ML estimates for materials that may not exist (not first-principles results).

- La4In6O15 (space group C2/c): ML-DFT (LDA) magnetic moment per atom 0.00 μB/atom
- CaZn5Al7 (space group Imm2, no. 44): ML-DFT (r2SCAN) C33 114 GPa